Note: every value here is a machine-learned estimate of the named method's result; none was calculated or measured. Some random noise has been added.

Question: For an extra W atom between lattice sites with substitutional S on the O site as its nearest neighbour in Al2O3 (R-3c), what is the neutral-state binding energy in ML-estimated HSE06? Answer: 0.4 eV.
The film-substrate work of separation (including relaxation, with the impurity remaining on the surface where it is more stable) that ML-estimated r2SCAN assigns to a film of Ta(110) on Ti-ended Ti2AlN(0001) (211 MAX structure) with 0.90 ML of S at the interface (remark: not checked against measurements) is 2.50 J/m2.
For the F_i defect at the Si(111) face beneath a layer of V3Ge (relaxed from COD 1538974) (remark: an idealized interface), the ML-estimated r2SCAN dopant segregation energy (best interface site relative to the semiconductor interior, negative if the interface is preferred) is about -0.8 eV.
Next is an interstitial Ni atom in the interfacial region of Pd/Si(110) (remark: an idealized interface), where ML-estimated r2SCAN puts the segregation energy per atom (most stable interface position minus a position inside the semiconductor) at -1.3 eV.
Applied to CoAl(110) on Mo-ended Mo3Si(001) (A15 structure) with 7.0e14 Cl atoms per square centimetre where the two meet (remark: this method has passed no lab check, and failed one on pairs that react), ML-estimated r2SCAN+rVV10 gives the separation energy per unit area (after relaxation, impurity kept on the side that minimizes the energy) as about 0.6 J/m².
In this work, the relaxed film-substrate work of separation for an overlayer of Co(0001) on baddeleyite-type ZrO2(001) with 1/4 ML of S at the buried interface (remark: not checked against measurements) at the ML-estimated r2SCAN level is 0.1 J/m2.
For the binding energy of the added interstitial for Si containing the F interstitial attached to a vacancy with two N on neighbouring lattice sites (remark: all defects neutral), the ML-estimated HSE06 value is about 2.65 eV.
In ML-estimated HSE06, the neutral-pair binding energy associated with a defect pair in α-Al2O3 with Sb on the O sublattice next to the Pt interstitial is 6.47 eV.
Evaluating the work of separation (relaxed separated slabs minus the joined interface, per unit area, with the impurity on its preferred side) for an interface holding N at a dose of 9.4e14 cm^-2 between Nb(110) and CaF2(111) (fluorite structure) (remark: not checked against measurements) with ML-estimated r2SCAN gives 0.8 J/m2.
[ML-estimated r2SCAN+rVV10] The work of separation (relaxed, with the impurity staying on whichever surface gives the lower energy) for Cu(001) on Mo2N(001) (anti-anatase structure) with 5.5e14 atoms/cm² of S where the two meet (remark: this method has passed no lab check, and failed one on pairs that react) is 1.5 J/m².
Evaluating the best-site segregation energy for the Zr_i defect at the interface that Si(111) forms with Nb3In (relaxed from COD 1538629) (remark: an idealized interface) with ML-estimated r2SCAN gives -3.20 eV.
ML-estimated r2SCAN puts the segregation energy (best interface site versus semiconductor bulk, negative values favour pile-up) for the Na/SiGe(001) heterointerface hosting B substituting for Si (remark: an idealized interface) at about 0.2 eV.
Estimated dopant segregation energy for Al substituting for Ge at the interface of Os on Ge(001) (remark: an idealized interface) (ML-estimated r2SCAN): -0.6 eV.
Within the ML-estimated HSE06 approximation, the neutral-pair binding energy (positive when the pair is more stable than its separate neutral parts) for a complex of the Li-on-Si substitution and a single Au atom replacing Ge at nearest-neighbour separation in SiGe (F-43m) takes the value 1.2 eV.
System: the N interstitial adjacent to Au substituting for Y in bixbyite Y2O3; functional: ML-estimated HSE06; neutral-pair binding energy: 1.46 eV.
For the work of separation for Sc2O3(110) (bixbyite structure) coated with Fe(110), with 4.4 atoms/nm² of Mg at the boundary (remark: this method failed a lab check: a work of adhesion's change between two substrates), the ML-estimated r2SCAN+rVV10 value is 1.73 J/m².
